Surrogate-model predictions

| compound | symmetry | system | theory | result |
|---|---|---|---|---|
| wurtzite GaN | P6₃mc | F(N)-Cᵢ complex | surrogate DFT-HSE06 | pairing energy for Fermi level at the valence band maximum (isolated defects minus complex) -1.94 eV |
| wurtzite ZnO | P63mc | Ba on Zn's site next to interstitial N | estimated DFT-HSE06 | pairing energy for neutral defects (isolated defects minus complex) 0.2 eV |
| β-Si₃N₄ | - | C(Si)-Te(N) complex | estimated DFT-HSE06 | pairing energy for (C(Si)–Te(N))⁻¹ from C(Si)⁻² + Te(N)⁺¹ (isolated defects minus complex) 3.92 eV |
| rutile GeO₂ | P4₂/mnm | B(Ge)-Zn(Ge) complex | surrogate DFT-HSE06 | pairing energy for (B(Ge)–Zn(Ge))⁻² from B(Ge)⁻¹ + Zn(Ge)⁻¹ (isolated defects minus complex) 0.26 eV |
| InGaZnO₄ | P2/m | Sb(In)-V(O) complex, ordered alloy phase | surrogate DFT-HSE06 | pairing energy for neutral defects (isolated defects minus complex) 0.39 eV |
| hafnon (HfSiO₄) | - | P(Si)-Sb(Hf) complex | ML-estimated DFT-HSE06 | pairing energy for Fermi level at the valence band maximum (isolated defects minus complex) -0.32 eV |
| zinc-blende InP | F-43m | interstitial Be next to interstitial Li | ML-DFT-HSE06 | pairing energy for neutral defects (isolated defects minus complex) 0.32 eV |
| cubic Y₂O₃ | Ia3̄ | Hf(Y)-Nb(Y) complex | ML-predicted DFT-HSE06 | pairing energy for neutral defects (isolated defects minus complex) 0.24 eV |
| CuAu-I ordered InGaAs₂ | P4̄m2 | Mg(Ga)-Mg(In) complex, ordered alloy phase | ML-DFT-HSE06 | pairing energy for Fermi level in the middle of the gap (isolated defects minus complex) -0.3 eV |
| B3 AlAs | - | Na(Al)-Fᵢ complex | estimated DFT-HSE06 | pairing energy for (Na(Al)–Fᵢ)⁻² from Na(Al)⁻¹ + Fᵢ⁻¹ (isolated defects minus complex) 0.37 eV |
| diamond cubic Si | Fd3̄m | Na(Si)-V(Si) complex | estimated DFT-HSE06 | pairing energy for Fermi level at the valence band maximum (isolated defects minus complex) 2.97 eV |
| sinoite (Si₂N₂O) | - | Mn(Si)-Mnᵢ complex | ML-DFT-HSE06 | pairing energy for (Mn(Si)–Mnᵢ)⁺² from Mn(Si)⁰ + Mnᵢ⁺² (isolated defects minus complex) 1.53 eV |